Estimated by a model fitted to DFT

Task: estimate the ML-predicted r²SCAN+rVV10 result for P63/mcm Ti5Si3(0001) on P63/mmc V2GaC(0001).
Answer: ideal work of separation (W_sep) 4.8 J/m2